According to ML-r2SCAN+rVV10 shifted to the HSE06 gap, C10H8CoN2O6Sn2 [P-1] has a n∞ of 1.84.
According to ML-r²SCAN, Zr5Ta5Nb2B10 [P63/mmc, #194] has an imaginary part of the interband dielectric function at 1.5 eV of 25.6.
At the ML-r2SCAN+rVV10 level, Ge41Se26Te33 glass (remark: a learned potential made the glass) shows an average bond length d_avg of 2.565 Å.
At the ML-r²SCAN level, Pd10Pt3Rh2Au3 [Pmmm] shows an average acoustic velocity of 2.27 km s⁻¹.
At the ML-r²SCAN level, La2Ir4GaGe3 [P-4m2, #115] shows a minimum unscreened plasma frequency of 2.47 eV.
According to ML-r²SCAN, Cs2TlNp2O7 [I4/mmm] has a separation between the lowest conduction band and the next one of the same spin of 0.02 eV.
According to ML-r²SCAN, Tb2TiO5 [Pnma, #62] (300 K) has a κL of 7.5 W/mK.
At the ML-r²SCAN level, a (111) slab of Lu6Si3GeO17 [Fddd, #70] shows an energy of filled surface states above the top of the valence band of 0.384 eV.